Estimates for ideal, clean interfaces

formula; functional; work of interfacial separation [J m-2]
trigonal Er2O2Se(0001)/rhombohedral SrUO4(01-12) stack; ML-r2SCAN+rVV10; 1.77